Rough figures, taken from calculations and perturbed at random.

We consider a silicon–silicon defect pair (Si_Hf–Si_Hf) in HfSiO₄ (I4₁/amd), for which the approximate HSE06 transition level above valence band (+2/+1) is about 0.53 eV.
System: a vacancy–silicon defect pair (V_Hf–Si_Hf) in zircon-type HfSiO₄; functional: approximate PBE0; transition level above valence band (-1/-2): about 2.35 eV.
If approximate r2SCAN is used for S on Ge's site next to Sn on Ge's site in diamond-cubic Ge (Fd-3m), the resulting transition level above valence band (+2/+1) is about -0.18 eV.
Here the transition level above valence band (+4/+2) for a silicon–carbon defect pair (Si_N–C_N) in β-Si₃N₄ (remark: the host may rearrange around C_N–Si_N(+4); C_N–Si_N(+4) may not be converged; the host may rearrange around C_N–Si_N(+2)) is given by approximate HSE06 as about 0.65 eV.
We consider a zirconium–beryllium defect pair (Zr_Al–Be_Al) in wurtzite AlN (P6₃mc), for which the approximate PBE0 transition level above valence band (+1/0) is about 0.3 eV.
